ML estimates for possibly hypothetical materials.

When Zn4Pd4RuPtRh4 [I4/mmm] is calculated with ML-r²SCAN, the magnetic moment per atom is 0.001 μ_B/atom. When TaW4Ir5 [P4/mmm] is calculated with ML-r²SCAN, the crystal binding energy relative to isolated atoms is 7.89 eV/atom. We ran ML-r²SCAN on Ca2PtSn6 [P-3m1] and found that its hyperbolic bandwidth is 0.000 eV. We ran ML-r²SCAN on Sr4Sn3Ru3O16 [P2] and found that its r2SCAN-calculated gap in the absence of spin-orbit effects is 0.38 eV.